Estimated by a model fitted to DFT

When CrB-structured TaB(111) covered by Pb(111) is calculated with ML-predicted r2SCAN+rVV10 (remark: this method has passed no lab check, and failed one on pairs that react), the work of separation (WoS) is 1.92 J m⁻².
We ran ML-predicted r2SCAN+rVV10 on hexagonal TiB2(10-12) on cubic Ar(110) (remark: this method failed a lab check: work of separation) and found that its work of interfacial separation is 0.17 J m⁻².
We ran ML-predicted r2SCAN+rVV10 on monoclinic PbTi3O7(100) on cubic CuCl(110) and found that its work of interfacial separation is 0.55 J m⁻².
We ran ML-predicted r2SCAN+rVV10 on A15 Nb3Au(111) on tetragonal TaMoN(001) and found that its work of interfacial separation is 2.55 J m⁻².
When Zr(0001) on Li2CO3(001) (zabuyelite structure) is calculated with ML-predicted r2SCAN+rVV10 (remark: this method failed a lab check: a work of adhesion's change between two substrates), the work of separation (WoS) is 0.62 J m⁻².
We ran ML-predicted r2SCAN+rVV10 on P63/mmc Er(0001) on Pnma BaCeO3(001) (remark: this method failed a lab check: work of separation) and found that its work of interfacial separation is 2.8 J m⁻².
When cubic La(100) on tetragonal PrOCl(001) is calculated with ML-predicted r2SCAN+rVV10 (remark: this method failed a lab check: work of separation), the work of interfacial separation is 0.67 J m⁻².
We ran ML-predicted r2SCAN+rVV10 on Im-3m Nb(100) on Pm-3m Ni3Si(100) and found that its work of interfacial separation is 4.61 J m⁻².